Approximate values: calculated results with some random noise added.

Note that the approximate r2SCAN diffusion activation energy Q for Cu migration by the vacancy mechanism in Ag (Fm-3m, fcc, on Ag's site, paired with a vacancy of Ag) is 1.1 eV.
Result for diffusion of gold-site manganese via gold vacancies in fcc Au, approximate r2SCAN level, diffusion activation energy Q: 0.93 eV.
Using approximate r2SCAN, we find that the diffusion activation energy Q for diffusion of tantalum-site titanium via tantalum vacancies in bcc Ta is 3.50 eV.
The approximate r2SCAN data give the diffusion activation energy Q for Pt migration by the vacancy mechanism in Au (Fm-3m, fcc, on Au's site, paired with a vacancy of Au) as about 1.3 eV.
